Estimates for ideal, clean interfaces

With surrogate r²SCAN+rVV10, we obtain for PtS2(0001) on top of SnSe(100) (Pnma) a work of separation of 0.4 J/m².
With surrogate r²SCAN+rVV10, we obtain for HoTl(100) on top of CoS2(100) a work of separation of 4.2 J/m².
With surrogate r²SCAN+rVV10, we obtain for Nb(100) on top of KLaO2(0001) (remark: this method failed a lab check: work of separation) a work of separation of 0.4 J/m².
Calculations on Fm-3m LuN(100) on R-3m BaTiF6(10-10) with surrogate r²SCAN+rVV10 yield a work of separation of 0.8 J/m².
Calculations on TaNi2(001) on top of Nb2C(100) with surrogate r²SCAN+rVV10 yield a work of separation of 4.3 J/m².
Calculations on Cs2O(10-14) on top of CsPbCl3(110) with surrogate r²SCAN+rVV10 yield a work of separation of 0.7 J/m².
Calculations on Tc(10-11) on top of LaPt2(111) with surrogate r²SCAN+rVV10 yield a work of separation of 3.6 J/m².
Calculations on Sb2Te(0001) on top of K2Te(111) with surrogate r²SCAN+rVV10 (remark: this method failed a lab check: work of separation) yield a work of separation of 0.2 J/m².
With surrogate r²SCAN+rVV10, we obtain for BP(110) on top of YScO3(001) a work of separation of 2.1 J/m².
With surrogate r²SCAN+rVV10, we obtain for I41md TaP(101) on P63/mmc MoSe2(0001) (remark: this method failed a lab check: work of separation) a work of separation of 0.5 J/m².
With surrogate r²SCAN+rVV10, we obtain for Pb(111) on Al-terminated Ta2AlC(0001) (211 MAX structure) (remark: this method has passed no lab check, and failed one on pairs that react) a work of separation of 1.6 J/m².
Calculations on Fm-3m VN(100) on I41/amd Mg2NF(001) with surrogate r²SCAN+rVV10 (remark: this method failed a lab check: work of separation) yield a work of separation of 2.4 J/m².
Calculations on Cd(0001) on top of CuGaSe2(101) with surrogate r²SCAN+rVV10 (remark: this method failed a lab check: work of separation) yield a work of separation of 0.6 J/m².
Calculations on YRh2(110) on top of cubic C(110) with surrogate r²SCAN+rVV10 (remark: this method failed a lab check: work of separation) yield a work of separation of 4.5 J/m².
Calculations on Fd-3m Si(111) on I41/a CaZnF4(101) with surrogate r²SCAN+rVV10 yield a work of separation of 1.7 J/m².
With surrogate r²SCAN+rVV10, we obtain for PdSb2(110) on top of Li2Te(110) (remark: this method failed a lab check: work of separation) a work of separation of 0.8 J/m².
With surrogate r²SCAN+rVV10, we obtain for trigonal SiO2(10-11) on top of Si2CN4(100) a work of separation of 3.3 J/m².
With surrogate r²SCAN+rVV10, we obtain for NaBr(100) on top of SrZn2As2(10-11) a work of separation of 0.4 J/m².
Calculations on Lu(10-10) on top of hexagonal C(0001) with surrogate r²SCAN+rVV10 yield a work of separation of 1.1 J/m².
Calculations on NiGe(101) on top of BaPdS2(110) with surrogate r²SCAN+rVV10 (remark: this method failed a lab check: work of separation) yield a work of separation of 1.1 J/m².
Calculations on I4/mcm Fe2B(101) on Fm-3m Pt(111) with surrogate r²SCAN+rVV10 yield a work of separation of 4.5 J/m².
With surrogate r²SCAN+rVV10, we obtain for Pm-3m SrHg(111) on I4/mmm Mn2Au(001) a work of separation of 1.9 J/m².
With surrogate r²SCAN+rVV10, we obtain for HoHg(100) on top of Pd4S(001) a work of separation of 4.4 J/m².
With surrogate r²SCAN+rVV10, we obtain for Pa-3 CuS2(100) on Cmme Pb2OClF(010) (remark: this method failed a lab check: work of separation) a work of separation of 0.4 J/m².